Estimates for ideal, clean interfaces

Within ML-r2SCAN+rVV10, Ir(001) on NiSi2(110) (fluorite structure) (remark: this method has passed no lab check, and failed one on pairs that react) is found to have an ideal work of separation (W_sep) of 4.86 J m-2.
Y₂C(0001) grown on TiB(001) was studied in ML-r2SCAN+rVV10, where its separation work equals 3.11 J m-2.
Within ML-r2SCAN+rVV10, the interface between Ti(0001) and MoSi₂(101) (remark: this method has passed no lab check, and failed one on pairs that react) is found to have an ideal work of separation (W_sep) of 4.53 J m-2.
Within ML-r2SCAN+rVV10, YRh₂(100) grown on WSi₂(001) is found to have a separation work of 4.08 J m-2.
NbRh₃(100) grown on HfB₂(0001) was studied in ML-r2SCAN+rVV10, where its separation work equals 6.33 J m-2.
YPt₃(100) grown on Ag₂BaGeS₄(110) was studied in ML-r2SCAN+rVV10 (remark: this method failed a lab check: work of separation), where its separation work equals 1.77 J m-2.
Within ML-r2SCAN+rVV10, PtCoO₂(0001) grown on Cu₃Al(100) is found to have a separation work of 5.35 J m-2.
cubic ZnS(111)A grown on KErS₂(0001) was studied in ML-r2SCAN+rVV10, where its separation work equals 0.37 J m-2.
Tl(101̄1) grown on PtGe₂(101) was studied in ML-r2SCAN+rVV10, where its separation work equals 1.28 J m-2.
Within ML-r2SCAN+rVV10, hexagonal C(0001) grown on MgSiN₂(100) (remark: this method failed a lab check: work of separation) is found to have a separation work of 0.45 J m-2.
Within ML-r2SCAN+rVV10, Pm-3m RuAl(111) on Fm-3m K2SiF6(111) (remark: this method failed a lab check: work of separation) is found to have a separation work of 0.29 J m-2.
P6/mmm VB2(10-11) on P4/nmm BiOBr(001) was studied in ML-r2SCAN+rVV10 (remark: this method failed a lab check: work of separation), where its separation work equals 0.37 J m-2.
hexagonal NbN(101̄0) grown on ZrTe₃(101̄) was studied in ML-r2SCAN+rVV10, where its separation work equals 0.51 J m-2.
Within ML-r2SCAN+rVV10, P4/mmm TaRu(101) on Fm-3m Rh2P(110) is found to have a separation work of 4.32 J m-2.
Within ML-r2SCAN+rVV10, the interface between CuPd(110) and CeO₂(111) (remark: this method failed a lab check: a work of adhesion's change between two substrates) is found to have an ideal work of separation (W_sep) of 1.41 J m-2.
Within ML-r2SCAN+rVV10, TiPtGe(100) grown on PbBrF(001) is found to have a separation work of 0.96 J m-2.
TaGe₂(0001) grown on NdB₆(111) was studied in ML-r2SCAN+rVV10, where its separation work equals 2.22 J m-2.
Within ML-r2SCAN+rVV10, R-3m PtTe(0001) on Fd-3m Si(111) (remark: this method failed a lab check: work of separation) is found to have a separation work of 1.48 J m-2.
Sn(100) grown on V₂AlC(0001) was studied in ML-r2SCAN+rVV10, where its separation work equals 3.27 J m-2.
Within ML-r2SCAN+rVV10, Cr(110) grown on TaO₂(100) is found to have a separation work of 2.53 J m-2.
Nb(111) grown on TaN(101̄0) [P6̄m2] was studied in ML-r2SCAN+rVV10, where its separation work equals 3.15 J m-2.
Within ML-r2SCAN+rVV10, PrMg(110) grown on K₃P(0001) (remark: this method failed a lab check: work of separation) is found to have a separation work of 0.35 J m-2.
TaS₂(0001) grown on Ag₃PO₄(110) was studied in ML-r2SCAN+rVV10 (remark: this method failed a lab check: work of separation), where its separation work equals 0.7 J m-2.
Within ML-r2SCAN+rVV10, Pnma GeSe(100) on Fm-3m MgS(100) is found to have a separation work of 0.38 J m-2.
Within ML-r2SCAN+rVV10, MgCu₂(111) grown on SrMg₂Sb₂(0001) (remark: this method failed a lab check: work of separation) is found to have a separation work of 2.05 J m-2.
Within ML-r2SCAN+rVV10, SrNbO₃(100) grown on ZrSi₂(021) is found to have a separation work of 2.09 J m-2.
Within ML-r2SCAN+rVV10, W(110) on RuO2(101) (rutile structure) (remark: this method has passed no lab check, and failed one on pairs that react) is found to have an ideal work of separation (W_sep) of 4.68 J m-2.
Within ML-r2SCAN+rVV10, MgB₂(101̄1) grown on TbNiSb(110) (remark: this method failed a lab check: work of separation) is found to have a separation work of 2.01 J m-2.
Within ML-r2SCAN+rVV10, Ni₃Si(110) grown on MgAu(111) is found to have a separation work of 2.92 J m-2.
hexagonal NbN(101̄0) grown on CrB(010) was studied in ML-r2SCAN+rVV10, where its separation work equals 4.94 J m-2.
NdCd(100) grown on Nb(110) was studied in ML-r2SCAN+rVV10, where its separation work equals 2.88 J m-2.
WC(101̄0) grown on LiTl(110) was studied in ML-r2SCAN+rVV10, where its separation work equals 1.96 J m-2.